Surrogate-model predictions for real and hypothetical materials (not calculations).

With ML-r2SCAN, we obtain for a VPt/GaP(100) Schottky contact an interfacial energy of 0.8 J/m^2.

Calculations on a RhPb2/CdS(0001) Schottky contact with ML-r2SCAN yield an interfacial energy of 0.3 J/m^2.

With ML-r2SCAN, we obtain for ErGa3 on GaAs(001) an interfacial energy of 0.2 J/m^2.

Calculations on an YIr2/BAs(001) Schottky contact with ML-r2SCAN yield an interfacial energy of 0.7 J/m^2.

With ML-r2SCAN, we obtain for a NiSi2/3C-SiC(100) Schottky contact an interfacial energy of 1.6 J/m^2.

Calculations on TiNiGa on AlGaSb2(001) with ML-r2SCAN yield an interfacial energy of 0.9 J/m^2.

Calculations on a Ru/GaN(000-1) Schottky contact with ML-r2SCAN yield an interfacial energy of 2.3 J/m^2.

Calculations on a Sc3In/4H-SiC(000-1) Schottky contact with ML-r2SCAN yield an interfacial energy of 0.4 J/m^2.

With ML-r2SCAN, we obtain for V3Rh on ZnS(001) an interfacial energy of 1.0 J/m^2.

Calculations on a Mn5Si3/AlGaN2(0001) Schottky contact with ML-r2SCAN yield an interfacial energy of 3.0 J/m^2.

With ML-r2SCAN, we obtain for WNi4 on InAs(001) an interfacial energy of 0.8 J/m^2.

Calculations on a Pd5In3/GaSb(100) Schottky contact with ML-r2SCAN yield an interfacial energy of 0.5 J/m^2.